## Al5FeSc3 (Amm2)
ML-DFT-r2SCAN results
intensity reflection coefficient at 633 nm: 54.2 %

## Be3AgCu5Re (Imma)
ML-DFT-r2SCAN results
intensity reflection coefficient at 633 nm: 64.1 %

## Fe4WTi5 (P4/mmm)
ML-DFT-r2SCAN results
intensity reflection coefficient at 633 nm: 58.4 %

## Mg2Si2Al3 (R-3m)
ML-DFT-r2SCAN results
intensity reflection coefficient at 633 nm: 69.8 %

## YSc2Ir3 (P4/mmm)
ML-DFT-r2SCAN results
intensity reflection coefficient at 633 nm: 65.1 %

## Al5Zn15Ag4Au16 (P-4m2)
ML-DFT-r2SCAN results
intensity reflection coefficient at 633 nm: 74.1 %

## Pd9AlTa2 (P4/mmm)
ML-DFT-r2SCAN results
intensity reflection coefficient at 633 nm: 59.9 %

## ScTiCu4In2 (P4/mmm)
ML-DFT-r2SCAN results
intensity reflection coefficient at 633 nm: 46.1 %

## ZnCuTi4 (P4/mmm)
ML-DFT-r2SCAN results
intensity reflection coefficient at 633 nm: 59.7 %

## Ru2NbZr (P4/mmm)
ML-DFT-r2SCAN results
intensity reflection coefficient at 633 nm: 51.7 %

## Pd6ZrLi (Fm-3m)
ML-DFT-r2SCAN results
intensity reflection coefficient at 633 nm: 53.9 %

## AlPtSi2 (P21/m)
ML-DFT-r2SCAN results
intensity reflection coefficient at 633 nm: 46.2 %

## Tm2PdY5 (Pbam)
ML-DFT-r2SCAN results
intensity reflection coefficient at 633 nm: 54.6 %

## Sc6Si2Sb (P-62m)
ML-DFT-r2SCAN results
intensity reflection coefficient at 633 nm: 47.4 %

## TeFe5Zn4 (P4/mmm)
ML-DFT-r2SCAN results
intensity reflection coefficient at 633 nm: 58.1 %

## AlIn5Zr6 (Immm)
ML-DFT-r2SCAN results
intensity reflection coefficient at 633 nm: 47.7 %

## V9B4Mo3 (C2/m)
ML-DFT-r2SCAN results
intensity reflection coefficient at 633 nm: 57.5 %

## TaHf3N (Cmcm)
ML-DFT-r2SCAN results
intensity reflection coefficient at 633 nm: 53.4 %

## Ga4Pt13Y6 (Im-3m)
ML-DFT-r2SCAN results
intensity reflection coefficient at 633 nm: 54.9 %

## Ga2Cu8Mg (P2_13)
ML-DFT-r2SCAN results
intensity reflection coefficient at 633 nm: 72.1 %

## Cr2IrRh5 (I4/mmm)
ML-DFT-r2SCAN results
intensity reflection coefficient at 633 nm: 70.8 %

## La2PtBi3 (Cm)
ML-DFT-r2SCAN results
intensity reflection coefficient at 633 nm: 51.0 %

## SnV8Sc7Zr14O11 (R3m)
ML-DFT-r2SCAN results
intensity reflection coefficient at 633 nm: 51.0 %

## Pd2Sn2Hf6Ca (P-6m2)
ML-DFT-r2SCAN results
intensity reflection coefficient at 633 nm: 52.5 %

## Ca5Pt2Zn (I4/mcm)
ML-DFT-r2SCAN results
intensity reflection coefficient at 633 nm: 61.6 %

## AuIrSr2P2 (P-6m2)
ML-r2SCAN+rVV10 results
intensity reflection coefficient at 633 nm: 43.6 %

## SrSc2Ga2 (P4/nmm)
ML-DFT-r2SCAN results
intensity reflection coefficient at 633 nm: 51.8 %

## AgCePO (P4/nmm)
ML-DFT-r2SCAN results
intensity reflection coefficient at 633 nm: 38.5 %

## In6La18BaC9 (I4/m)
ML-DFT-r2SCAN results
intensity reflection coefficient at 633 nm: 46.9 %

## Zn2Rh5Pd (I4/mmm)
ML-DFT-r2SCAN results
intensity reflection coefficient at 633 nm: 74.6 %

## In4P3Te (Pnnm)
ML-r2SCAN+rVV10 results
intensity reflection coefficient at 633 nm: 30.5 %

## ScY6Si16 (P6/mmm)
ML-DFT-r2SCAN results
intensity reflection coefficient at 633 nm: 66.9 %